Estimated by a model fitted to DFT

| crystal | symmetry | case | functional | remark | result |
|---|---|---|---|---|---|
| hexagonal BN | - | C_B-Fe_B complex | estimated HSE06 | shallow levels aren't counted | energy of the +1/0 transition above the valence band top 2.06 eV |
| CaF2 | Fm-3m | C on Ca's site next to interstitial vanadium (V, which isn't a vacancy) | ML-estimated HSE06 | - | binding energy (positive if they attract) (Fermi level at the conduction band's bottom) 3.43 eV |
| monoclinic HfO2 | - | Nb on Hf's site next to interstitial Cu | surrogate HSE06 | - | energy lowering upon pairing, Nb_Hf(+1) + Cu_i(+2) → Nb_Hf–Cu_i(+3) -0.32 eV |
| CdTe | F-43m | W(i) with charge +1, zinc-blende | ML-predicted r2SCAN | - | long-range migration barrier 0.63 eV |